Task: estimate the ML-r2SCAN+rVV10 with HSE06 band edges result for the potassium oxide (111) [Fm-3m]/La2TiO5 (001) [Pnma] interface.
Answer: barrier height for holes going from K2O to La2TiO5 1.7 eV